{"compound": "strontium diazenide (SrN2)", "space_group": "#42", "method": "ML-DFT-r2SCAN", "mean linear thermal expansion at 300 K [ppm/K]": 17}
{"compound": "La4MgIn12", "space_group": "Im-3m", "method": "ML-r2SCAN+rVV10, quasi-harmonic to first order", "mean linear thermal expansion at 300 K by r2SCAN [10⁻⁶/K]": 16}
{"compound": "CaPdGa2", "space_group": "Cmcm", "method": "ML-DFT-r2SCAN", "mean linear thermal expansion at 300 K [ppm/K]": 17}
{"compound": "Ir3Al", "space_group": "#191", "method": "ML-DFT-r2SCAN", "mean linear thermal expansion at 300 K [ppm/K]": 8}